All values below are estimates from a machine-learned model of what the named method would give, not calculations or measurements. Some random noise has been added.

The table lists the ML-predicted HSE06 interstitial detachment energy (cost of moving the added interstitial far from the cluster, all species neutral) for one Cr atom in an interstitial position held at a dopant-vacancy complex of composition S3V in Si as 0.81 eV.
In the ML-predicted HSE06 description of the nearest-neighbour configuration of Bi at a site normally held by Ge and Na at a site normally held by Ge in SiGe, the pair binding strength (energy by which the neutral pair lies below its separate neutral constituents) is 1.8 eV.
This section concerns interstitial Mo trapped by a vacancy whose nearest neighbours include three Ge in Si (Fd-3m), whose sequential binding energy (energy with which the preformed neutral cluster holds one further neutral interstitial) in ML-predicted HSE06 is 2.8 eV.
Q: What is the ML-predicted HSE06 neutral-pair binding energy (positive when the pair is more stable than its separate neutral parts) for SiGe, ordered as zinc blende (the real alloy is random) with Zn on the Si sublattice sitting right next to Ga on the Si sublattice? A: about 0.4 eV.
For the complex formed when Mo at an interstitial site joins a vacancy whose nearest neighbours include one N in Ge (Fd-3m) (remark: all defects neutral), the interstitial trapping energy expected from ML-predicted HSE06 is about 4.63 eV.
What does ML-predicted HSE06 give for the complex binding energy (sum of the two neutral formation energies minus that of the neutral pair) of the nearest-neighbour pair of substitutional As and a single N interstitial in germanium? about 1.01 eV.
